Machine-learning estimates, not calculations

Within ML-predicted r2SCAN, C-site Sr with an adjacent C vacancy, q = -2 in 3C-SiC is found to have a rate-limiting migration barrier of 4.38 eV.

Within ML-HSE06, interstitial tin diffusion in ZnTe in F-43m (zinc-blende, charge +2) is found to have a long-range migration barrier of 1.14 eV.